Predictions of a model fitted to DFT (not calculations).

LaGdH₂Br₄ [P6̄m2, #187] | ML-r2SCAN+rVV10 | distance to the next valence band of its spin: 0.136 eV